ML-HSE predicts that C on As's site in MgSiAs2 [I-42d] (remark: further charges may be stable) has a (+1/0) thermodynamic transition level above the valence band edge of 0.01 eV.
ML-HSE gives N incorporated on the O sublattice in lanthanum disilicate [Pnma, #62] (remark: further charges may be stable) a (+1/0) thermodynamic transition level above the valence band edge of 1.12 eV.
ML-DD-RSH-CAM predicts that In incorporated on the Cd sublattice in Cd3BeSe4 [P-43m, #215] (remark: further charges may be stable) has a (+1/0) thermodynamic transition level above the valence band edge of 2.57 eV.
ML-r2SCAN with HSE06 band edges gives Fe on Sb's site in SbO(AsO4) [P212121] (remark: further charges may be stable) a (+1/0) thermodynamic transition level above the valence band edge of 0.93 eV.